- platinous sulfide (space group P42/m, #84): ML-DFT (r2SCAN) specific heat at constant volume at 298 K 0.187 J/(g K)
- Be2MgO4Zn (space group Pc, #7): ML-r2SCAN+rVV10 and r2SCAN absolute hydrostatic piezoelectric constant d_h 0.39 pC/N